Nd2Lu3Ta5O20 (P213), oxygen-site vacancy; ML-HSE (remark: further charges may be stable; 4f levels left out); (+1/0) donor level above the valence band: 4.51 eV
Rb2Cr2O7 (P-1), oxygen-site vacancy; ML-HSE (remark: further charges may be stable); (+1/0) donor level above the valence band: 3.28 eV